About these data: all values are estimated by a machine-learned model of the named method and are neither calculated nor measured. Some random noise has been added.

We consider the 1NN complex of the Fe_i defect with Cr at a site normally held by Hf in HfO2 (Pca21) (remark: all defects neutral), for which the ML-estimated HSE06 pairwise binding energy is 6.4 eV.
At the ML-estimated HSE06 level, the binding energy (energy released when two neutral defects form a neutral pair) for the first-neighbour pair formed by substitutional Li and Ba substituting for C in C (Fd-3m) is about 7.9 eV.
The pairwise binding energy that ML-estimated HSE06 assigns to a pair of adjacent defects in silicon comprising substitutional S on the Si site and Li at an interstitial site (remark: all defects neutral) is about 0.2 eV.
The value we adopt for the ML-estimated HSE06 pair stabilization energy (energy saved by combining two neutral defects into a neutral complex) of a complex of one Ru atom in an interstitial position and an interstitial Sc atom at nearest-neighbour separation in silicon is 0.8 eV.
Method: ML-estimated r2SCAN+rVV10; property: work of separation (relaxed, with the impurity staying on whichever surface gives the lower energy); structure: Rh(111) on HfO2(001) (baddeleyite structure) with F at an areal density of 12.6 nm^-2 trapped beneath the film (remark: this method failed a lab check: a work of adhesion's change between two substrates); value: 1.73 J/m2.
With ML-estimated r2SCAN, the dopant segregation energy (best interface site relative to the semiconductor interior, negative if the interface is preferred) for an extra Nb atom between lattice sites at the Si(110) face beneath a layer of Sc2Pt (remark: an idealized interface) is -1.8 eV.
Going by ML-estimated HSE06, the binding energy for a single Li interstitial as a nearest neighbour of B at an interstitial site in germanium (remark: all defects neutral) should be about 1.2 eV.
The ML-estimated r2SCAN result for the relaxed interfacial work of separation of ZrO2(210) (polar orthorhombic hafnia structure) covered first with C at a coverage of 0.94 ML and then with Pd(111) (remark: not checked against measurements) is about 0.3 J/m².
Result for interstitial Zr as a nearest neighbour of a single Sb atom replacing O in In2O3, ML-estimated HSE06 level, neutral-pair binding energy: about 0.9 eV.
Our ML-estimated HSE06 estimate of the neutral-pair binding energy for the Ag_i defect in the first coordination shell of a single Te atom replacing Si in Si is about 0.2 eV.
Q: What is the ML-estimated HSE06 pair binding energy (energy of the isolated neutral defects minus that of the neutral pair) for the first-neighbour pair formed by the Ru-on-Ge substitution and one Al atom in an interstitial position in SiGe, ordered as zinc blende (the real alloy is random)? A: 2.4 eV.
At the ML-estimated r2SCAN level, the relaxed work of separation for the Cd(0001)/V-ended VB2(0001) (aluminium diboride structure) interface with Ti at 7.4 atoms per nm² (remark: not checked against measurements) is 2.8 J/m².
If ML-estimated r2SCAN is used for substitutional Ga on the Si site placed at the ScAg (relaxed from COD 1509537)-on-Si(110) interface (remark: an idealized interface), the resulting dopant segregation energy (positive if the dopant prefers the semiconductor interior to every interface site) is -1.09 eV.
As for the defect in silicon made by adding one Cl atom in an interstitial position to a monovacancy with one Mg substituted in its first shell, the neutral-interstitial binding energy with ML-estimated HSE06 comes out at 3.3 eV.
ML-estimated HSE06 | Sb occupying one O site as a nearest neighbour of substitutional Sn on the Ga site in Ga2O3 (remark: all defects neutral) | defect-pair binding energy | 1.2 eV
System: the C_i defect trapped by a dopant-vacancy complex of composition S3V in Si (Fd-3m) (remark: all defects neutral); functional: ML-estimated HSE06; stepwise interstitial binding energy: 1.20 eV.
